| Formula | Symmetry | Case | Functional | Remark | Result |
|---|---|---|---|---|---|
| As1 Na1 S2 | Cc, No. 9 | P dopant on a S site | ML-hybrid DFT (HSE06) | further charges may be stable | transition level above valence band (0/-1) 1.1 eV |
| Ti3Ru2AgY | Cmmm | (010) surface | ML-DFT (r2SCAN) | - | surface energy 1.3 J/m2 |